Q: What does ML-r²SCAN with HSE06 band edges give for Hf on Y's site in YTaO4 in P2/c (remark: further charges may be stable)?
A: The transition level ε(+1/0) measured down from the CBM is 0.71 eV.